Estimated by a model fitted to DFT

1. Pnma NdRhO3(100) with a R-3 CaSnO3(10-14) overlayer: surrogate r2SCAN+rVV10 work of separation 2.34 J/m²
2. C2/c VS4(11-1) on P-3m1 TiS2(0001): surrogate r2SCAN+rVV10 work of separation 0.31 J/m²
3. rock salt-type BaO(001) with an Al(111) overlayer: surrogate r2SCAN+rVV10 (remark: this method failed a lab check: a work of adhesion's change between two substrates) work of separation 1.06 J/m²
4. P3m1 CuScS2(11-20) with a Fm-3m Au(110) overlayer: surrogate r2SCAN+rVV10 (remark: this method failed a lab check: work of separation) work of separation 1.23 J/m²
5. Fd-3m CoAl2O4(100) with a Pm-3n W(100) overlayer: surrogate r2SCAN+rVV10 (remark: this method failed a lab check: work of separation) work of separation 2.85 J/m²
6. Pbcn V2C(111) with a Fm-3m ScSe(100) overlayer: surrogate r2SCAN+rVV10 work of separation 2.56 J/m²
7. Cmcm ScGe(010) with an I4/mmm Y2BiO2(101) overlayer: surrogate r2SCAN+rVV10 work of separation 1.51 J/m²
8. I-42m Cu2CdGeSe4(001) with an I4/mmm In(101) overlayer: surrogate r2SCAN+rVV10 (remark: this method failed a lab check: work of separation) work of separation 0.63 J/m²
9. Fm-3m Au(111) with a Fm-3m La(111) overlayer: surrogate r2SCAN+rVV10 work of separation 3.01 J/m²
10. Pbcn Mo2C(010) with a P63/mmc Tc(0001) overlayer: surrogate r2SCAN+rVV10 work of separation 5.15 J/m²
11. F-43m CdS(100) with a P-1 Nb2Se9(001) overlayer: surrogate r2SCAN+rVV10 work of separation 0.26 J/m²
12. P42/mnm GeO2(110) with a Cmcm FeAl6(100) overlayer: surrogate r2SCAN+rVV10 (remark: this method failed a lab check: work of separation) work of separation 1.7 J/m²
13. P6/mmm VB2(10-11) with a Pm-3m ScAl3(110) overlayer: surrogate r2SCAN+rVV10 work of separation 2.87 J/m²
14. P63/mcm Sc5Ge3(0001) with a P63/mmc Ti2AlN(0001) overlayer: surrogate r2SCAN+rVV10 work of separation 3.55 J/m²
15. R-3m RbHoSe2(10-11) with a P41212 SiO2(100) overlayer: surrogate r2SCAN+rVV10 work of separation 1.56 J/m²
16. R-3m B6O(01-12) with a Cmc21 Bi2SiO5(100) overlayer: surrogate r2SCAN+rVV10 work of separation 3.93 J/m²
17. C2/m AlWO4(20-1) with a Pm-3m SrHg(100) overlayer: surrogate r2SCAN+rVV10 (remark: this method failed a lab check: work of separation) work of separation 2.33 J/m²
18. AgMg(110) on SrO(001) (rock salt structure): surrogate r2SCAN+rVV10 (remark: this method failed a lab check: a work of adhesion's change between two substrates) work of separation 0.7 J/m²
19. P4/mmm MnPt(001) on R-3m NaRhO2(10-14): surrogate r2SCAN+rVV10 (remark: this method failed a lab check: work of separation) work of separation 2.78 J/m²
20. Fm-3m NbC(100) on Pm-3m MgAg(100): surrogate r2SCAN+rVV10 work of separation 2.61 J/m²
21. I-42d CuGaSe2(101) with a P4/nmm LaOF(100) overlayer: surrogate r2SCAN+rVV10 work of separation 0.51 J/m²
22. Pm-3m TiRu(111) on R-3m Sb(01-15): surrogate r2SCAN+rVV10 work of separation 3.67 J/m²
23. Im-3m Ta(100) on C2/m Sc2Si2O7(010): surrogate r2SCAN+rVV10 (remark: this method failed a lab check: work of separation) work of separation 1.64 J/m²
24. N-terminated ε-Fe2N-type Ta2N(−12−11) with a Pb(111) overlayer: surrogate r2SCAN+rVV10 (remark: this method has passed no lab check, and failed one on pairs that react) work of separation 1.53 J/m²